Surrogate-model predictions

At the ML-r2SCAN+rVV10 level, P4₂/mnm CoGa₃(100) on F-43m ScPdSb(100) (remark: this method failed a lab check: work of separation) shows an ideal work of separation of 2.2 J/m².
According to ML-r2SCAN+rVV10, Pnma PdGe(011) on Fdd2 Au₂O₃(010) (remark: this method failed a lab check: work of separation) has an ideal work of separation of 2.8 J/m².
According to ML-r2SCAN+rVV10, I-42m Cu₂HgSiTe₄(001) on F-43m CdS(100) has an ideal work of separation of 1.2 J/m².
According to ML-r2SCAN+rVV10, Fm-3m Mg₂Si(110) on Fm-3m Na₂O(110) has an ideal work of separation of 1.2 J/m².
At the ML-r2SCAN+rVV10 level, Fm-3m Ir(110) on Pm-3m Pd₃Sn(110) shows an ideal work of separation of 5 J/m².
According to ML-r2SCAN+rVV10, I4/mmm NbPd₃(101) on Pm-3m NdCd(111) has an ideal work of separation of 3.4 J/m².
According to ML-r2SCAN+rVV10, Fddd TiGe₂(111) on I4/mmm VNi₃(101) has an ideal work of separation of 4.3 J/m².
According to ML-r2SCAN+rVV10, P6/mmm YB₂(10-10) on Fd-3m Ge(110) (remark: this method failed a lab check: work of separation) has an ideal work of separation of 2.6 J/m².
At the ML-r2SCAN+rVV10 level, Pm-3m KTaO₃(110) on C2/m Al₂O₃(100) shows an ideal work of separation of 0.9 J/m².
At the ML-r2SCAN+rVV10 level, Pm-3m HoTl(111) on P-3m1 PtTe₂(0001) shows an ideal work of separation of 1.7 J/m².
At the ML-r2SCAN+rVV10 level, Pm-3m NbRh₃(100) on I4/mmm WSi₂(110) shows an ideal work of separation of 5 J/m².
According to ML-r2SCAN+rVV10, Fm-3m BaF₂(111) on R-3 ZnTiO₃(0001) has an ideal work of separation of 0.7 J/m².